Machine-learning estimates, not calculations

1. tetragonal zinc silicon arsenide (110) grown on tetragonal silver tetrafluoroaurate (110): ML-estimated r2SCAN+rVV10 ideal work of separation 1.65 J/m²
2. hexagonal Hf5Si3(0001) grown on L21 Co2MnAl(111): ML-estimated r2SCAN+rVV10 ideal work of separation 4.56 J/m²
3. tetragonal zirconia(100) grown on rhombohedral Ba3W2O9(01-12): ML-estimated r2SCAN+rVV10 ideal work of separation 1.09 J/m²
4. cubic NiMnSb(111) grown on orthorhombic zirconium monosilicide (010): ML-estimated r2SCAN+rVV10 ideal work of separation 2.74 J/m²
5. hexagonal molybdenum mononitride (10-10) grown on tetragonal CZTSe(100): ML-estimated r2SCAN+rVV10 (remark: this method failed a lab check: work of separation) ideal work of separation 1.66 J/m²
6. scandium(0001)/Si-terminated pentamolybdenum trisilicide (110) stack: ML-estimated r2SCAN+rVV10 (remark: this method has passed no lab check, and failed one on pairs that react) ideal work of separation 3.59 J/m²
7. cubic strontium titanate (110) grown on rhombohedral bismuth telluride (0001): ML-estimated r2SCAN+rVV10 ideal work of separation 0.28 J/m²
8. Fm-3m Cs2PbCl6(110) on Fd-3m La2Hf2O7(110): ML-estimated r2SCAN+rVV10 ideal work of separation 0.75 J/m²